formula; space group; method; result
Ti2PtSb2; P63/mmc; ML-DFT-r2SCAN; shear modulus 34.4 GPa
Ir2Zr3; Pbcn; ML-r2SCAN+U; bulk modulus 167 GPa